Machine-learning estimates for possibly hypothetical materials.

compound & space group & theory & remark & predicted bandgap [eV] \\
\hline
C$_6$H$_9$NO$_7$Se & P$\bar{1}$, #2 & ML-HSE06 & - & 4.15 \\
Rh$_2$InLi$_3$Se$_6$ & Cc, #9 & ML-HSE06 & - & 1.61 \\
CaVOSe2 & C2/m & ML-HSE06 & - & 0.00 \\
ScY$_3$Ca$_3$Se$_8$ & R$\bar{3}$m, #166 & ML-HSE06 & - & 0.00 \\
BaCa$_2$As$_2$O$_8$ & R$\bar{3}$, #148 & ML-HSE06 & - & 6.09 \\
La$_2$O$_5$Se & Pc, #7 & ML-HSE06 & - & 5.09 \\
Pd$_3$AlHf$_6$Pr$_5$O$_{26}$ & P1, #1 & ML-HSE06 & 4f levels left out & 2.43 \\
Cu$_2$Si$_2$S$_5$ & Pc, #7 & ML-HSE06 & - & 3.01 \\
GaRb$_4$As$_3$F$_{12}$ & P1, #1 & ML-HSE06 & - & 4.58 \\
Ti$_3$Tl$_2$Se$_6$ & C2/m, #12 & ML-HSE06 & - & 0.10 \\
VReN4H4 & Pmma & an ML model of an optimally tuned hybrid with spin-orbit coupling & - & 1.84 \\
HfLa$_2$O$_5$ & C2/c, #15 & ML-HSE06 & - & 5.32 \\